Read every value below as a machine-learned estimate of what the stated method would give, not as a calculation or measurement. Some random noise has been added.

Within the estimated HSE06 approximation, the neutral complex binding energy for SiGe (F-43m) with the Ba-on-Si substitution sitting right next to the Y-on-Si substitution takes the value 1.0 eV.
As for a layer of Cu(001) on a substrate of TaB(111) (CrB structure) with 4.9e14 F atoms per square centimetre sandwiched between them (remark: this method has passed no lab check, and failed one on pairs that react), the relaxed work of separation (impurity left on the energetically preferred surface) with estimated r2SCAN+rVV10 comes out at about 1.6 J/m2.
Property: binding energy; system: a pair of adjacent defects in SiGe, ordered as zinc blende (the real alloy is random) comprising the S-on-Ge substitution and As occupying one Ge site (remark: all defects neutral); estimated HSE06 value: about 0.41 eV.
Here the film-substrate work of separation (including relaxation, with the impurity remaining on the surface where it is more stable) for Mo(110) on V-ended SrVO3(001) (cubic perovskite structure) with 5.7 atoms of Cr per square nanometre trapped beneath the film (remark: not checked against measurements) is given by estimated r2SCAN as 2.65 J/m2.
Modelling one S atom in place of a host Si atom at the boundary between SiGe(001) and a film of LaGe (remark: an idealized interface) with estimated r2SCAN, one finds that the segregation energy (final minus initial energy as the dopant leaves the semiconductor interior for the best interface site) is -1.9 eV.
The estimated HSE06 prediction for the pairing energy (isolated neutral defects minus neutral pair, positive if bound) of the 1NN complex of an extra Cl atom between lattice sites with a single Se atom replacing O in Ga2O3 is about -0.4 eV.
Next is Hf (hcp) on Si(110) with a substitutional Mg atom at the interface (remark: an idealized interface), where estimated r2SCAN puts the segregation energy (best interface site versus semiconductor bulk, negative values favour pile-up) at about -3.0 eV.
We consider the amorphous TaYO4/Si(001) heterointerface hosting an extra Sc atom between lattice sites (remark: an idealized interface; a learned potential made the glass), for which the estimated r2SCAN interfacial segregation energy is -3.2 eV.
